Machine-learning estimates, not calculations

Within ML-HSE06, a pair made of an Au dopant on a C site and a Ge dopant on a Si site in 3C-CSi [F-43m] is found to have a complex binding energy (> 0 is attractive) for (Au_C–Ge_Si)^1+ from Au_C^1+ + Ge_Si^0 of 0.13 eV. Mo on Ga's site next to S on O's site in β-Ga2O3 [C2/m] was studied in ML-estimated HSE06, where its complex binding energy (> 0 is attractive) for (Mo_Ga–S_O)^1+ from Mo_Ga^1+ + S_O^0 equals -0.03 eV. Within estimated HSE06, Sn on Si's site next to interstitial K in diamond cubic Si [Fd-3m] is found to have a complex binding energy (> 0 is attractive) for (Sn_Si–K_i)^1+ from Sn_Si^0 + K_i^1+ of 0.1 eV. Within estimated HSE06, a pair made of a Be dopant on a Ga site and a Cl dopant on an As site in zincblende AsGa [F-43m] is found to have a complex binding energy (> 0 is attractive) for (Be_Ga–Cl_As)^1+ from Be_Ga^1- + Cl_As^2+ of 0.89 eV. Within ML-HSE06, a pair made of a Na dopant on a Hf site and the H interstitial in HfO2 [Pca2_1] is found to have a complex binding energy (> 0 is attractive) for (Na_Hf–H_i)^4- from Na_Hf^3- + H_i^1- of 0.09 eV. A pair made of Si on the O site and the F interstitial in quartz (O2Si) [P3_221] was studied in estimated HSE06, where its complex binding energy (> 0 is attractive) for (Si_O–F_i)^0 from Si_O^1+ + F_i^1- equals 3.35 eV. A pair made of a P dopant on a Zr site and the vanadium interstitial in monoclinic O2Zr was studied in ML-HSE06, where its complex binding energy (> 0 is attractive) for neutral pair from neutral constituents equals 2.1 eV. A pair made of a Sn dopant on a Zn site and the Fe interstitial in wurtzite OZn [P6_3mc] was studied in ML-estimated HSE06, where its complex binding energy (> 0 is attractive) for (Sn_Zn–Fe_i)^3+ from Sn_Zn^2+ + Fe_i^1+ equals -1.08 eV.